# Learned estimates of DFT results for possibly hypothetical materials

With ML-HSE06, we obtain for La5IrSe4 in I4/mmm a predicted bandgap of 0.00 eV. Calculations on Gd3O4Cl in Cmcm with ML-HSE06 yield a predicted bandgap of 5.55 eV. Calculations on MgGeN2 in P21 with an ML model of an optimally tuned hybrid with spin-orbit coupling yield a predicted bandgap of 4.55 eV. Calculations on Cs6K4Zn10Se15 in I-4m2 with ML-G0W0 with spin-orbit coupling yield a predicted bandgap of 2.86 eV. Calculations on Li6SiPo in I41/amd with ML-HSE06 yield a predicted bandgap of 0.61 eV. With ML-HSE06, we obtain for KBiCr2O8 in R-3 a predicted bandgap of 3.27 eV. Calculations on Ag2HgHfTe3S in Cm with ML-HSE06+D3 yield a predicted bandgap of 1.34 eV. Calculations on Nb4Mo3IrRhI4 in Pmmn with ML-HSE06 yield a predicted bandgap of 0.00 eV. With ML-HSE06, we obtain for Rb2AsHCl6 in Cm a predicted bandgap of 4.06 eV. With ML-DD-RSH-CAM with spin-orbit coupling, we obtain for NaAlP2O7 in P21/c a predicted bandgap of 10.41 eV. Calculations on AsF5 in I4/m with ML-HSE06 yield a predicted bandgap of 7.04 eV. With ML-HSE06, we obtain for BiFe(GdO3)2 in R-3 a predicted bandgap of 2.89 eV. With ML-HSE06, we obtain for NaTlS2O7 in P-1 a predicted bandgap of 6.25 eV. Calculations on Cs4NiRuSb4 in C2/m with ML-HSE06 yield a predicted bandgap of 0.94 eV. With ML-HSE06, we obtain for MgTi2O4 in I41/a a predicted bandgap of 2.02 eV. With ML-HSE06, we obtain for K2CaHfSe4 in P2/m a predicted bandgap of 1.75 eV.